Machine-learning estimates for materials that may not exist (not simulated directly).

When Hf$_{3}$RhN (Cmcm, no. 63) is calculated with ML-r²SCAN, the solar absorptivity of the opaque material is 44.9 %.